Rough figures, taken from calculations and perturbed at random

Within approximate HSE06, As on Si's site next to As on Si's site in α-quartz SiO2 (space group P3221) (remark: the host may rearrange around As_Si–As_Si(-2)) is found to have a pair binding energy (As_Si[-] + As_Si[-] → (As_Si–As_Si)[2-], positive = bound) of 0.88 eV.
Within approximate HSE06, the (V_Sr–F_O) defect complex in antiferrodistortive SrTiO₃ (remark: sensitive to the host's soft mode; the perfect host can distort, which the reference lacks) is found to have a pair binding energy (F_O[+] + V_Sr[2-] → (F_O–V_Sr)[-], positive = bound) of -0.18 eV.
Within approximate HSE06, the (Si_Hf–La_Hf) defect complex in ferroelectric orthorhombic HfO₂ is found to have a pair binding energy (Fermi energy at mid-gap, positive = bound) of 0.62 eV.
Within approximate HSE06, the (Si_B–Si_B) defect complex in c-BN is found to have a pair binding energy (Si_B[-] + Si_B[+] → (Si_B–Si_B)[0], positive = bound) of 2.49 eV.
Within approximate HSE06, Al on Sn's site next to Sb on Sn's site in rutile SnO2 (space group P42/mnm) is found to have a pair binding energy (Al_Sn[-] + Sb_Sn[+] → (Al_Sn–Sb_Sn)[0], positive = bound) of 0.22 eV.
The (V_C–B_C) defect complex in 4H-SiC (space group P6₃mc, No. 186) was studied in approximate HSE06, where its pair binding energy (B_C[-] + V_C[0] → (B_C–V_C)[-], positive = bound) equals 0.91 eV.
The (Zr_Sc–Zr_Sc) defect complex in cubic Sc₂O₃ was studied in approximate HSE06, where its pair binding energy (neutral defects, positive = bound) equals 0.75 eV.
The (Sc_Zr–C_O) defect complex in monoclinic ZrO₂ (space group P2₁/c, No. 14) was studied in approximate HSE06, where its pair binding energy (Fermi energy at the conduction band edge, positive = bound) equals -0.68 eV.
Within approximate HSE06, the (Mo_In–Mg_In) defect complex in bixbyite In₂O₃ (space group Ia3̄, No. 206) is found to have a pair binding energy (Fermi energy at mid-gap, positive = bound) of 1.19 eV.
Within approximate HSE06, the (N_O–N_O) defect complex in rhombohedral perovskite LaAlO₃ is found to have a pair binding energy (N_O[0] + N_O[0] → (N_O–N_O)[0], positive = bound) of 1.43 eV.
The (Zn_Ga–Zn_Ga) defect complex in zinc-blende GaAs (space group F4̄3m, No. 216) was studied in approximate HSE06, where its pair binding energy (neutral defects, positive = bound) equals -0.21 eV.
Within approximate HSE06, a vacancy of O next to a vacancy of O in α-Al2O3 (space group R-3c) is found to have a pair binding energy (V_O[0] + V_O[+] → (V_O–V_O)[+], positive = bound) of 0.24 eV.
Within approximate HSE06, the (Sr_Hf–Si_Hf) defect complex in ordered Hf₀.₅Zr₀.₅O₂ (space group Pc, No. 7) (alloy in an ordered configuration) (remark: the host may rearrange around Si_Hf–Sr_Hf(0)) is found to have a pair binding energy (neutral defects, positive = bound) of 1.73 eV.
The (S_Ge–C_Ge) defect complex in diamond-cubic Ge (space group Fd3̄m, No. 227) was studied in approximate HSE06, where its pair binding energy (C_Ge[0] + S_Ge[+] → (C_Ge–S_Ge)[+], positive = bound) equals 0.74 eV.
Within approximate HSE06, the (O_N–F_N) defect complex in wurtzite GaN (space group P6₃mc, No. 186) is found to have a pair binding energy (Fermi energy at the conduction band edge, positive = bound) of 0.51 eV.
The (Liᵢ–Zn_Ga) defect complex in β-Ga₂O₃ (space group C2/m, No. 12) was studied in approximate HSE06, where its pair binding energy (Zn_Ga[+] + Liᵢ[+] → (Zn_Ga–Liᵢ)[2+], positive = bound) equals -0.3 eV.
Within approximate HSE06, N on O's site next to a vacancy of O in anatase TiO2 (space group I41/amd) (remark: N_O–v_O(+1) is lower with its parts further apart; a level of N_O–v_O may be missing) is found to have a pair binding energy (neutral defects, positive = bound) of 2.16 eV.
Li on Al's site next to Mg on Al's site in wurtzite AlN (space group P63mc) was studied in approximate HSE06, where its pair binding energy (Li_Al[-] + Mg_Al[-] → (Li_Al–Mg_Al)[2-], positive = bound) equals -0.58 eV.
The (In_Zn–Al_Zn) defect complex in wurtzite ZnO (space group P6₃mc, No. 186) was studied in approximate HSE06, where its pair binding energy (neutral defects, positive = bound) equals -0.47 eV.